Learned estimates of DFT results for known or invented materials (not simulated directly)

When Cl<sub>5</sub>Fe<sub>2</sub>H<sub>2</sub>K<sub>3</sub> [P-1] is calculated with ML-r²SCAN+rVV10, the electron effective mass is 21.6 electron masses.
We ran ML-r²SCAN+rVV10 on ClFHLi<sub>3</sub> [P2<sub>1</sub>/m] and found that its electron effective mass is 0.90 electron masses.
When C<sub>5</sub>H<sub>12</sub>MgN<sub>2</sub>O<sub>9</sub> [P-1] is calculated with ML-r²SCAN+rVV10, the electron effective mass is 8.4 electron masses.
We ran ML-r²SCAN+rVV10 on O<sub>6</sub>RaSrTi<sub>2</sub> [I4mm] and found that its electron effective mass is 0.76 electron masses.
When AcB<sub>2</sub>K<sub>3</sub>O<sub>6</sub> [P-3m1] is calculated with ML-r2SCAN, the electron effective mass is 0.55 electron masses.
When C13H9CoNO5 [Imma] is calculated with ML-r²SCAN+rVV10, the electron effective mass is 6.2 electron masses.
When BBrF<sub>3</sub>H<sub>2</sub>NO<sub>2</sub> [P2<sub>1</sub>/c] is calculated with ML-r²SCAN+rVV10, the electron effective mass is 9.0 electron masses.
We ran ML-r²SCAN+rVV10 on Ga<sub>10</sub>H<sub>10</sub>N<sub>2</sub>NiS<sub>8</sub> [P2<sub>1</sub>/c] and found that its electron effective mass is 5.2 electron masses.
We ran ML-r2SCAN on Na3Cs(NO3)4 [P31] and found that its electron effective mass is 5.3 electron masses.
When H<sub>18</sub>Hf<sub>3</sub>Na<sub>9</sub>O<sub>22</sub>Ta [R-3] is calculated with ML-r²SCAN+rVV10, the electron effective mass is 0.86 electron masses.
We ran ML-r²SCAN+U on Li<sub>7</sub>Mn<sub>4</sub>NaO<sub>24</sub>Ru<sub>4</sub> [P-1] and found that its electron effective mass is 3.2 electron masses.
We ran ML-r2SCAN on NdErTe3O9 [P-1] and found that its electron effective mass is 1.61 electron masses.
When Cd2Ga6S11 [C2] is calculated with ML-r2SCAN, the electron effective mass is 0.257 electron masses.
We ran ML-r2SCAN on CrO<sub>25</sub>Si<sub>11</sub> [C2] and found that its electron effective mass is 39 electron masses.
We ran ML-r²SCAN+rVV10 on cesium hexaiodotellurate [P4/mnc] and found that its electron effective mass is 0.45 electron masses.
When Br<sub>4</sub>Cs<sub>2</sub>I<sub>2</sub>Se [I4/m] is calculated with ML-r²SCAN+rVV10, the electron effective mass is 0.39 electron masses.